Surrogate-model predictions

According to ML-r2SCAN+rVV10, Sc$_{3}$InN(100)/Ti$_{8}$C$_{5}$(01$\bar{1}$2) has a work of separation of 3.65 J/m².
At the ML-r2SCAN+rVV10 level, NiMnSb(110)/hafnium digermanide (021) shows a work of separation of 2.05 J/m².
At the ML-r2SCAN+rVV10 level, Pnma LaFeO3(110) on R-3m AgScO2(0001) shows a work of separation of 1.81 J/m².
At the ML-r2SCAN+rVV10 level, Pm-3m TmAu(110) on F-43m ZnTe(110) (remark: this method failed a lab check: work of separation) shows a work of separation of 1.37 J/m².
According to ML-r2SCAN+rVV10, ceria(110)/SiC$_{2}$N$_{4}$(110) has a work of separation of 0.62 J/m².
At the ML-r2SCAN+rVV10 level, niobium(110) in contact with Sn-terminated orthorhombic perovskite-structured strontium stannate (010) (remark: this method failed a lab check: a work of adhesion's change between two substrates) shows a work of separation of 4.11 J/m².
According to ML-r2SCAN+rVV10, SrTl(111)/β-Co(111) has a work of separation of 2.22 J/m².
According to ML-r2SCAN+rVV10, vanadium(100)/palladium(110) has a work of separation of 5.02 J/m².
According to ML-r2SCAN+rVV10, dititanium oxide (01$\bar{1}$1)/V$_{2}$GaC(10$\bar{1}$0) has a work of separation of 1.94 J/m².
According to ML-r2SCAN+rVV10, R-3 Mo3Te4(10-11) on Fm-3m SnTe(100) (remark: this method failed a lab check: work of separation) has a work of separation of 0.46 J/m².
At the ML-r2SCAN+rVV10 level, Na(110) on V2C(111) (ζ-Fe2N structure) (remark: this method has passed no lab check, and failed one on pairs that react) shows a work of separation of 1.23 J/m².
At the ML-r2SCAN+rVV10 level, niobium gallium carbide (0001)/nickel arsenide (10$\bar{1}$1) shows a work of separation of 4.19 J/m².
At the ML-r2SCAN+rVV10 level, cadmium(0001)/Ti$_{3}$AlC(100) shows a work of separation of 1.8 J/m².
According to ML-r2SCAN+rVV10, titanium diboride (0001)/discandium carbide (0001) has a work of separation of 5.06 J/m².
At the ML-r2SCAN+rVV10 level, nickel monoaluminide (110)/tin dioxide (100) (remark: this method failed a lab check: work of separation) shows a work of separation of 2.26 J/m².
According to ML-r2SCAN+rVV10, SrSn$_{2}$As$_{2}$(0001)/t-HfO$_{2}$(001) (remark: this method failed a lab check: work of separation) has a work of separation of 0.41 J/m².